Approximate values from a learned model for real and hypothetical materials (not calculations):

Compound  Functional  Unrelaxed separation energy per unit area [J/m^2]
single-layer WSSe (Se side down) supported on IrTe2  ML-r²SCAN+rVV10  0.31
monolayer Sb2Te3 on Fe(110)  ML-r²SCAN+rVV10  2.26
single-layer PdSe2 supported on PdBi2  ML-r²SCAN+rVV10  0.44
single-layer PdSe2 supported on ZrTe2  ML-r²SCAN+rVV10  0.26
monolayer WSe2 on Ga(010)  ML-r²SCAN+rVV10  0.42
monolayer Bi2Te3 on Sn(101)  ML-r²SCAN+rVV10  0.41
single-layer ZrSe2 supported on CuZn (110)  ML-r²SCAN+rVV10  0.69
single-layer HfSe2 supported on Ir (110)  ML-r²SCAN+rVV10  1.63
single-layer MoSe2 supported on TiTe2  ML-r²SCAN+rVV10  0.28
single-layer Sb2Te3 supported on Ni (100)  ML-r²SCAN+rVV10  2.68
single-layer α-In2Se3 (tetrahedral In down) supported on Ti (10-10)  ML-r²SCAN+rVV10  6.27
single-layer HfSe2 supported on Tl (10-10)  ML-r²SCAN+rVV10  0.48